YVF6 (Fm-3m) by ML-r2SCAN+U => effective mass of a hole (m*<sub>h</sub>) 15.8 m₀
monoclinic Li<sub>2</sub>ZnF<sub>5</sub> (C2/c) by ML-DFT (r2SCAN) => effective mass of a hole (m*<sub>h</sub>) 5.9 m₀
orthorhombic CoFe<sub>2</sub>TeSe<sub>2</sub> (Pmmn) by ML-DFT (r2SCAN) => effective mass of a hole (m*<sub>h</sub>) 1.75 m₀
tetragonal SrCaSc<sub>2</sub>O<sub>5</sub> (P4/mmm) by ML-DFT (r2SCAN) => effective mass of a hole (m*<sub>h</sub>) 1.46 m₀
C9H11ClN2O (P-1) by ML-r2SCAN+rVV10 => effective mass of a hole (m*<sub>h</sub>) 7.8 m₀
NaLiHgSe2 (Pbca, orthorhombic) by ML-r2SCAN+rVV10 => effective mass of a hole (m*<sub>h</sub>) 1.28 m₀
hexagonal YbPO<sub>4</sub> (P6<sub>4</sub>22) by ML-DFT (r2SCAN) => effective mass of a hole (m*<sub>h</sub>) 8.3 m₀
trigonal Rb<sub>2</sub>Hg<sub>7</sub>S<sub>8</sub> (P-3m1) by ML-r2SCAN+rVV10 => effective mass of a hole (m*<sub>h</sub>) 1.21 m₀